# Values estimated by a neural network for possibly hypothetical materials

Compound; Space group; Method; Electron-phonon resistivity at 300 K [μΩ·cm]
Ru7Ag9Cu; No. 216; ML-r2SCAN meta-GGA; 22.4
Pd6Ni8Au3Ca2; No. 166; ML-r2SCAN meta-GGA; 15.4
Zn2CoZr; No. 63; ML-PBEsol with spin–orbit coupling; 57
FeMg3; Fm-3m; ML-DFT (PBEsol); 25.1
Be4CuNi3; No. 229; ML-r2SCAN meta-GGA; 6.7
Pt4Ag3Ga3Zn12Al; No. 176; ML-DFT (PBEsol); 17.3
Nb8Zr4Ge9; No. 220; ML-DFT (PBEsol); 112
RuBaP; No. 129; ML-r2SCAN meta-GGA; 42.6